* HfSiO₃ (P3̄1m, no. 162): ML-r²SCAN mean electron mass 0.99 electron masses
* Pm-3n Nb3Pt(100) on I41/amd MoB(001): ML-r2SCAN+rVV10 (remark: this method failed a lab check) work of separation 4.66 J/m²
* Rb₄Th₂(P₂Se₆)₃ (P1̄, no. 2), Cl atom occupying a Se lattice site, at the chemical potential limit most favorable to the defect: ML-r2SCAN+rVV10 with HSE06 band edges (remark: further charges may be stable) formation energy with Fermi level in mid gap 1.07 eV
* non-crystalline As₃₃Ge₃₄Sb₉Te₂₄: ML-r2SCAN with HSE06's shift (remark: a learned potential made the glass; this method failed a lab check) predicted Tauc gap 0.39 eV
* Ca₃MgBe₂O₆ (Pbcn, no. 60), at 300 kelvin: ML-r²SCAN isotopically pure lattice thermal conductivity 3.9 W/(m K)
* KCaAsO4 (Pnma), (100) surface: ML-r²SCAN ionization potential 4.86 eV
* Am₂Si₃O₉ (P1̄, no. 2): ML-r²SCAN bulk modulus 108 GPa
* Li₄Ni₉O₁₁ (R3̄m, no. 166): ML-r2SCAN+U bulk modulus 169 GPa
* Cs₁₂Br₁₃ (P2/m, no. 10): ML-HSE06 predicted band gap 3.24 eV
* Ga₆NiH₂O₁₁ (P31m, no. 157): ML-r2SCAN+U+rVV10 mean electron mass 0.33 electron masses
* Al (111) in contact with PdCoO₂ (011̄2) (delafossite structure): ML-r2SCAN+rVV10 (remark: this method failed a lab check) work of separation 2.70 J/m²
* BiTiSbO6 (P312): ML-HSE06 electronic permittivity 4.94
* Rb3Na21V8O32 (P-43n), Na migration by the vacancy mechanism, charge: 1, path: the easiest: ML-HSE06 on a learned potential's paths migration barrier 0.64 eV
* Zr₂HfS₆ (P2₁/c, no. 14): ML-r²SCAN energy of formation -1.77 eV per atom
* Cd in Au at 450 K: ML-r²SCAN free energy of segregation to grain boundaries -0.24 eV
* (302)-oriented Ge₇Se₃ surface (Amm2, no. 38): ML-BEEF-vdW, on RPBE's structures adsorption energy of O by BEEF-vdW -0.05 eV
* (0001)-oriented Ca₂MgAu₃ surface (P3̄m1, no. 164): ML-r²SCAN adsorption energy of HCOO by r2SCAN -3.20 eV
* Cu (111) in contact with MoSi₂ (101) (molybdenum disilicide structure): ML-r2SCAN+rVV10 (remark: this method failed a lab check) work of separation 3.39 J/m²
* Mn₂Co₁₈Ge₇B₆Pd₆ (P4/mbm, no. 127): ML-r²SCAN plasma frequency 2.55 eV
* C (P63/mmc), dilute Ni solute: ML-r2SCAN+rVV10 heat of solution from its element 5.54 eV
* amorphous Ge17Cu13P7Se63: ML-r2SCAN+rVV10 (remark: a learned potential made the glass) density 4.37 g/cm³
* tetragonal MnIr (110) deposited on tetragonal LaCuOSe (102): ML-r2SCAN+rVV10 with HSE06 band edges (remark: this method failed a lab check) electron barrier 1.68 eV
* monolayer WSi2N4 on 1T-TaSe2: ML-r2SCAN+rVV10 unrelaxed work of separation 0.31 J/m²
* tellurium (R3̄m, no. 166), isolated Nb impurity: ML-r2SCAN+rVV10 heat of solution from its element -0.21 eV
* H-terminated diamond (001) with a HfNi₂Ga overlayer: ML-r²SCAN interface energy 1.68 J/m²
* Y₅Co₂Al₂ (Pbam, no. 55): ML-r²SCAN predicted band gap 0.00 eV
* Y8In (I4/mmm): ML-r²SCAN plasma frequency 1.95 eV
* LaPtAl₄Ge₂ (R3̄m, no. 166): ML-r²SCAN bulk modulus 92 GPa
* Ti₄V (Fmmm, no. 69): ML-r²SCAN plasma frequency 3.02 eV
* (610)-oriented ordered CdGeAs₁.₅P₀.₅ surface (C2, no. 5), from the bulk band edges: ML-r²SCAN ionization potential 5.03 eV
* hexagonal Nb₂AlC (0001)/cubic RuTe₂ (100) junction: ML-r2SCAN+rVV10 (remark: this method failed a lab check) work of separation 3.04 J/m²
* Cs₃₁SbO₁₆N₁₆S₈ (P1, no. 1): ML-r2SCAN, without spin-orbit coupling, averaged at 300 K, over all directions mean hole mass 17.1 mₑ